{"formula": "potassium nickel titanium oxide (K₄Ni₃Ti₅O₁₆)", "sg": "P2/m", "case": "(101) face", "xc": "ML-r2SCAN+U", "surface energy γ [J/m2]": 0.78}
{"formula": "CsAlGeS₃", "sg": "P4/mmm", "case": "Ga on the Ge site, under the most favorable growth conditions for the defect", "xc": "ML-r2SCAN with HSE06 band edges", "remark": "further charges may be stable", "formation energy with the Fermi level at midgap [eV]": 0.95}
{"formula": "SrTiO₃/AgNbO₃ heterojunction, pseudomorphic on BaSnO₃(001)", "xc": "an ML model of a dielectric-dependent hybrid + SOC", "remark": "this method failed a lab check", "barrier height for electrons going from SrTiO₃ to AgNbO₃ [eV]": -0.54}
{"formula": "Zn3Ge3N4", "sg": "Pc", "xc": "ML-DFT (r2SCAN)", "modulus of rigidity [GPa]": 62}
{"formula": "YMgB₅O₁₀", "sg": "P2₁/c", "xc": "ML-DFT (r2SCAN)", "hole effective mass [mₑ]": 11.4}
{"formula": "NbMgSn", "sg": "Pnma", "case": "(010) surface", "xc": "ML-DFT (r2SCAN)", "surface energy γ [J/m2]": 1.13}
{"formula": "calcium lanthanum telluride (CaLa₆Te₈)", "sg": "Fm3̄m", "xc": "ML-r2SCAN+rVV10", "estimated band gap [eV]": 0.00}
{"formula": "RaAg₂SiS₄", "sg": "P1̄", "xc": "ML-hybrid DFT (HSE06)", "enthalpy of formation [eV/atom]": -1.00}
{"formula": "Ge₁₋ₓSnₓ (x = 0.03125)/Si₁₋ₓSnₓ (x = 0.09375) heterojunction, pseudomorphic on In₀.₀₆₂₅Al₀.₉₃₇₅As(001)", "xc": "ML-HSE06 + SOC", "remark": "this method failed a lab check", "barrier height for electrons going from Ge₀.₉₆₈₇₅Sn₀.₀₃₁₂₅ to Si₀.₉₀₆₂₅Sn₀.₀₉₃₇₅ [eV]": -0.42}
{"formula": "mercury vanadium oxide (HgV₂O₆)", "sg": "Ccce", "xc": "ML-r2SCAN and r2SCAN+rVV10", "optical dielectric constant": 5.37}
{"formula": "Ca₉B₃Sb₅S₂Br₂N₆", "sg": "Cc", "xc": "ML-r2SCAN+rVV10", "modulus of rigidity [GPa]": 22.0}
{"formula": "Ga₂O₃(0001) (R3̄c) with a SrHg(111) (Pm3̄m) overlayer", "xc": "ML-r2SCAN+rVV10 with HSE06 band edges", "remark": "this method failed a lab check", "Schottky barrier Φn [eV]": 0.47}